Surrogate-model predictions for materials that may not exist

B4 Bi1 Co3 O12 [R32] was studied in ML-HSE06, where its estimated band-gap energy equals 3.21 eV.
Within ML-r²SCAN with hybrid band edges, amorphous Ga0.8B0.2O2.06N0.23 on Si3Ge (remark: a learned potential made the glass; this method failed a lab check) is found to have a conduction band offset (Ga$_{0.8}$B$_{0.2}$O$_{2.06}$N$_{0.23}$ relative to Si$_{3}$Ge) of 0.44 eV.
Within ML-r²SCAN with hybrid band edges, the a-Y$_{0.7}$Ga$_{0.3}$O$_{1.5}$–GaN interface (remark: a learned potential made the glass; this method failed a lab check) is found to have a conduction band offset (Y$_{0.7}$Ga$_{0.3}$O$_{1.5}$ relative to GaN) of 1.18 eV.
Within ML-r²SCAN, the (2-12) face of Ag8 Ga1 Se12 Zn3 [P1] is found to have a surface energy σ of 0.31 J/m².
Within ML-r²SCAN+rVV10, C$_{13}$H$_{9}$AgHf$_{3}$O$_{3}$S$_{2}$ [P-1] is found to have a formation energy of -0.55 eV per atom.
Ta4AgGaC2 [P-6m2] was studied in ML-r²SCAN, where its shear elastic modulus equals 103 GPa.
Within ML-r²SCAN, B1 Nb1 O4 [I4$_{1}$/a] is found to have an estimated band-gap energy of 3.05 eV.
Within ML-HSE06, a C$_{P}$ center in ordered InAs$_{0.75}$P$_{0.25}$ [Pmm2] (remark: further charges may be stable) is found to have an acceptor ionization energy (0/-) of 0.02 eV.
monolayer PtTe2 on Sc(0001) was studied in ML-r²SCAN+rVV10, where its work per unit area to rigidly separate the interface equals 2.25 J/m².
Within ML-r²SCAN, Fe$_{79}$Nb$_{13}$B$_{8}$ metallic glass (remark: a learned potential made the glass; the modulus is about 15% above a fully relaxed glass's) is found to have a Young's modulus (Y) of 145 GPa.
O vacancy hopping in Ac5 O12 Rh2 [C2/m] (path: the easiest) was studied in ML-r²SCAN on a learned potential's paths, where its migration energy barrier equals 1.08 eV.
monolayer Bi2Te3 on 1T-TaS2 was studied in ML-r²SCAN+rVV10 with HSE06 band edges (remark: this method failed a lab check), where its Φ$_{Bn}$ equals 0.06 eV.